Machine-learning estimates, not calculations

{"formula": "ferroelectric orthorhombic HfO2", "case": "W_Hf-V_Hf complex", "xc": "ML-estimated HSE06", "reaction energy gain for W_Hf(-1) + v_Hf(-4) → W_Hf–v_Hf(-5) [eV]": -0.39}
{"formula": "sapphire (Al2O3)", "case": "S occupying one O site directly beside Na at a site normally held by Al", "xc": "ML-estimated HSE06", "defect-pair binding energy for Na_Al(+1) + S_O(+4) → Na_Al–S_O(+5) [eV]": 4.64}
{"formula": "zinc-blende GaAs", "case": "As on Ga's site next to Sc on Ga's site", "xc": "ML-estimated HSE06", "complex binding energy with E_F at the conduction band's bottom [eV]": 0.12}
{"formula": "silicon", "case": "Cr_i-Fe_i complex", "xc": "ML-estimated HSE06", "stabilization energy of the pair in Cr_i(+1) + Fe_i(+1) → Cr_i–Fe_i(+2) [eV]": 0.14}
{"formula": "wurtzite ZnO", "case": "Ge_Zn-Si_O pair", "xc": "ML-predicted HSE06", "energy released by the reaction Ge_Zn(0) + Si_O(0) → Ge_Zn–Si_O(0) [eV]": 1.27}
{"formula": "alpha-quartz SiO2", "sg": "P3221", "case": "nearest-neighbour pair of substitutional As on the Si site and Sc substituting for Si", "xc": "estimated HSE06", "binding energy (positive if they attract) (As_Si(-1) + Sc_Si(-1) → As_Si–Sc_Si(-2)) [eV]": -0.52}
{"formula": "h-BN", "sg": "P63/mmc", "case": "Ge on the B site paired with an extra, interstitial Co atom", "xc": "surrogate HSE06", "reaction energy gain for Ge_B(0) + Co_i(+1) → Ge_B–Co_i(+1) [eV]": 1.28}
{"formula": "alpha-quartz GeO2", "case": "B at a site normally held by Ge with an extra N atom between lattice sites as its nearest neighbour", "xc": "estimated HSE06", "reaction energy gain for B_Ge(-1) + N_i(-1) → B_Ge–N_i(-2) [eV]": -0.4}
{"formula": "2H-MoS2", "sg": "P63/mmc", "case": "K_Mo-N_S pair", "xc": "ML-HSE06", "binding energy of the pair in charge state -1 [eV]": 1.01}
{"formula": "wurtzite GaN", "sg": "P63mc", "case": "germanium on the gallium site next to molybdenum replacing a gallium atom", "xc": "ML-estimated HSE06", "energy lowering upon pairing, Ge_Ga(+1) + Mo_Ga(+2) → Ge_Ga–Mo_Ga(+3) [eV]": -0.88}
{"formula": "monoclinic ZrO2", "case": "substitutional Mo on the Zr site directly beside C substituting for O", "xc": "estimated HSE06", "binding energy for all-neutral constituents [eV]": 2.68}
{"formula": "cubic Sc2O3", "sg": "Ia-3", "case": "nearest-neighbor pair of Ge replacing a Sc atom and As replacing an O atom", "xc": "ML-estimated HSE06", "pair binding energy at total charge +4 [eV]": 0.73}